Output of a DFT surrogate for known or invented materials (not simulated directly)

Task: estimate the ML-r²SCAN result for As2Sc3Te in #194.
Answer: minimum plasma frequency 0.85 eV

Q: What does ML-r²SCAN give for KBa2TcO6 in P21/c?
A: The energy separation between the two highest valence bands is 0.001 eV.

Q: What does ML-r2SCAN+U give for CrCuF6 in #2 (T/K = 300)?
A: The κ-weighted median phonon relaxation time is 5.2 ps.

Task: estimate the ML-r²SCAN result for AgGaI4 in #112.
Answer: vibrational free energy at 600 K -278 meV/atom

Q: What does ML-r²SCAN give for AgB3MnPY17 in #9?
A: The ρ·λ is 60.4 ×10⁻¹⁶ Ω m².

Task: estimate the ML-r2SCAN+rVV10 shifted to the HSE06 gap result for Ca2Fr3PaS6 in #12.
Answer: optical birefringence (λ → ∞) 0.036

Task: estimate the ML-r2SCAN+rVV10 and r2SCAN result for Li6S8TaV in #115.
Answer: vibrational frequency with the highest IR intensity 411 cm-1

Task: estimate the ML-r²SCAN result for Al2Ga5Y in #123.
Answer: interband ε_2 at 0.5 eV 137

Q: What does ML-r²SCAN give for CuCrTe2 in R3m?
A: The V/N is 23.9 Å³/atom.

Task: estimate the ML-r²SCAN result for FrOsF8 in P4/nmm.
Answer: highest spin moment in any atom-centred sphere 0.52 μ_B

Q: What does ML-r²SCAN give for La3Zn2Ga7 in I4/mcm?
A: The C44 is 54.4 GPa.

Q: What does ML-r2SCAN+U give for Cu3F4I2O6Sr6 in #85?
A: The θ_D (from mean phonon frequency) is 439 K.

Task: estimate the ML-r²SCAN result for BiNi2Rh3 in #191.
Answer: interband ε_2 at 1.5 eV 39.8

Q: What does ML-r²SCAN give for AlLaS5Sr2 in #36?
A: The magnitude of the piezoelectric charge constant under hydrostatic pressure is 2.95 pC/N.

Q: What does ML-r2SCAN+rVV10 give for Ag4CrZr12 in #204?
A: The reflectivity (650 nm) is 62.1 %.

Task: estimate the ML-r2SCAN shifted to the HSE06 gap result for Lu2ZnO4 in P63/mmc.
Answer: theoretical maximum power conversion efficiency of a 0.5 μm thick solar cell from direct absorption 0.1 %

Q: What does ML-r2SCAN shifted to the HSE06 gap give for LiLaPH in P4/nmm?
A: The theoretical maximum power conversion efficiency of a 0.5 μm thick solar cell from direct absorption is 20.5 %.

Task: estimate the ML-r²SCAN result for ZrMgNi6 in P4/mmm.
Answer: interband ε_2 at 0.75 eV 35.3

Task: estimate the ML-r2SCAN+rVV10 result for calcium chloride (CaCl2) in #62.
Answer: mean phonon frequency 165 cm-1

Q: What does ML-r2SCAN shifted to the HSE06 gap give for Na2CaTiO4 in P2/m?
A: The birefringence Δn at 589 nm is 0.163.

Task: estimate the ML-r²SCAN result for CeOF in P4/nmm (at 300 K).
Answer: median speed of heat-carrying phonons 2.76 km s⁻¹

Q: What does ML-r²SCAN give for CrGaPt6 in #123?
A: The unscreened free-carrier plasma energy ħω_p is 4.55 eV.

Q: What does ML-r²SCAN give for ScZr2 in #15?
A: The D_calc is 5.32 g/cc.

Task: estimate the ML-r2SCAN with spin–orbit coupling result for Bi2Ca2S5 in #164.
Answer: r2SCAN-calculated gap including spin-orbit effects 0.97 eV